titanium aluminum molybdenum oxide (Ti2Al8Mo3O24) (space group P212121, orthorhombic) / ML-r2SCAN meta-GGA / ε_ion: 10.8
intermetallic Rh3ZnAl2 (space group P4/mmm, tetragonal) / ML-r2SCAN meta-GGA / universal anisotropy: 0.034
TiW (111) (Fd-3m) [bcc (111)]/Cr2AlC (10-10) (P63/mmc) interface / ML-r2SCAN+rVV10 / shortest nearest-neighbor distance across the interface: 2.13 angstrom
Ta4SiC3 (space group P-1) / ML-r2SCAN meta-GGA / phonon free energy at 50 K: 64.4 meV atom⁻¹